Machine-learning estimates for materials that may not exist (not calculations).

Compound  Symmetry  Theory  Elastic shear modulus [GPa]
ScTi₂VC₄  Cmmm, No. 65  ML-r²SCAN  183
SrLa(O₂)₂F  Pnma, No. 62  ML-r²SCAN  36.7
Be₆GaSb₂  C2, No. 5  ML-r²SCAN  46.1
Ca₃Hf₃V₄Zn₂Fe₂  P4̄m2, No. 115  ML-r²SCAN  30.9